# Learned estimates of DFT results

formula  symmetry  case  method  remark  result
cubic PtPdNb6  Pm-3  -  ML-r2SCAN  -  bulk elastic modulus 207 GPa
Sn2MgZrS5  Cmc21  -  ML-r2SCAN  -  modulus of rigidity (G) 17.1 GPa
orthorhombic ZrGd2O5(100) slab  Cmc21  from the bulk band edges  ML-HSE06  -  E_vac − E_VBM 6.25 eV
cubic MnCaO3(100) slab  -  from the bulk band edges  ML-HSE06  -  E_vac − E_VBM 6.07 eV
ScIn3 in contact with Si(001)  -  -  ML-r2SCAN with HSE06 band edges  this method failed a lab check  ΦBn 0.11 eV
rhombohedral SnMgO3  R-3  -  ML-r2SCAN  -  static dielectric constant κ 10.0
MgAl2O4(100) on TiAl3(001)  -  -  ML-r2SCAN+rVV10  this method failed a lab check  work of separation 2.67 J/m²
Ba2Cd2Te3Se  C2  neutral Te vacancy, Te-rich  ML-r2SCAN  -  energy of formation 2.39 eV
InxAl1−xN (x = 0.3125)/AlxGa1−xN (x = 0.5), pseudomorphic on ZnO(10−10)  -  -  ML-HSE06 with spin–orbit coupling  this method failed a lab check  band offset VBM(first layer) − VBM(second layer) 0.08 eV
Lu2Si2O7(110) with a CuAl(10-1) overlayer  -  -  ML-r2SCAN+rVV10 with HSE06 band edges  this method failed a lab check  ΦBn 1.55 eV
tetragonal ZnCaSe2  P-4m2  interstitial Ca (Ca_i) diffusion, ion charge: 2, path: the easiest  ML-HSE06 on a learned potential's paths  -  activation energy for migration 0.44 eV
zinc phosphorus indium oxide glass (P/(Zn+P+In) = 0.31, In/(Zn+P+In) = 0.22)  -  -  ML-r2SCAN  a learned potential made the glass  static relative permittivity εr 10.3